Properties predicted by machine learning

Crystal	Space group	System	Functional	Specific surface energy [J m-2]
HgSeS3	No. 144	(0001) face	ML-r²SCAN	0.13